Approximate values: calculated results with some random noise added.

Note on H at an interstitial site next to substitutional B in diamond (C): binding energy for B_C^{-1} + H_i^{0} -> (B_C-H_i)^{-1} (energy cost of separating the pair) with approximate HSE06 is -0.32 eV.
Within the approximate HSE06 approximation, the binding energy for C_Si^{0} + Cl_i^{0} + e⁻ -> (C_Si-Cl_i)^{-1} (energy cost of separating the pair) for Cl at an interstitial site next to substitutional C in c-Si takes the value about 0.51 eV.
With approximate PBE0, the binding energy for Ge_La^{+1} + O_i^{0} -> (Ge_La-O_i)^{+1} (energy cost of separating the pair) for the O self-interstitial next to a Ge substitutional on La in A-type La2O3 is about 0.3 eV.
In the case of Li at an interstitial site next to a Hf substitutional on Si in alpha-quartz SiO2, the binding energy for Hf_Si^{0} + Li_i^{+1} -> (Hf_Si-Li_i)^{+1} (energy cost of separating the pair) from approximate r²SCAN is about 0.0 eV.
The binding energy for p-type limit, EF = Ev (energy cost of separating the pair) that approximate HSE06 assigns to a Si-vacancy complex in diamond-cubic Ge (Fd-3m) is 0.04 eV.
What does approximate r²SCAN give for the binding energy for O_As^{+1} + V_Ga^{-3} -> (O_As-V_Ga)^{-2} (energy cost of separating the pair) of O on As's site next to a vacancy of Ga in zinc-blende GaAs (F-43m) (remark: v_Ga can rearrange into a lower defect)? 2.34 eV.
For reference, the approximate HSE06 binding energy for Si_Al^{+1} + Zr_Al^{-1} -> (Si_Al-Zr_Al)^{0} (energy cost of separating the pair) for a Zr substitutional on Al next to a Si substitutional on Al in alpha-Al2O3 (R-3c) is about 2.2 eV.
